Surrogate-model predictions

Pm-3m ScAl3(110) on P-62m SrP(10-10) was studied in estimated r2SCAN+rVV10 (remark: this method failed a lab check: work of separation), where its work of separation equals 1.6 J/m². Within estimated r2SCAN+rVV10, P6/mmm VB2(10-12) on a Fm-3m AgBr(110) substrate (remark: this method failed a lab check: work of separation) is found to have a work of separation of 1.9 J/m². Within estimated r2SCAN+rVV10, Fm-3m Co2MnSi(211) on a Cmcm CaAg(111) substrate is found to have a work of separation of 2.5 J/m². I41/a BaMoO4(112) on a C2/c LaNbO4(010) substrate was studied in estimated r2SCAN+rVV10, where its work of separation equals 1 J/m². Within estimated r2SCAN+rVV10, Fddd TiGe2(111) on P6/mmm MgB2(10-10) is found to have a work of separation of 2.3 J/m². Fm-3m Ir(100) on a Pnma PrScO3(001) substrate was studied in estimated r2SCAN+rVV10 (remark: this method failed a lab check: work of separation), where its work of separation equals 2.3 J/m². Al3Sc(111) on WO3(001) (monoclinic tungsten trioxide structure) was studied in estimated r2SCAN+rVV10 (remark: this method failed a lab check: a work of adhesion's change between two substrates), where its work of separation equals 2.1 J/m². P63/mmc Hf(0001) on Cmcm Sr3Sn2O7(100) was studied in estimated r2SCAN+rVV10 (remark: this method failed a lab check: work of separation), where its work of separation equals 1.6 J/m².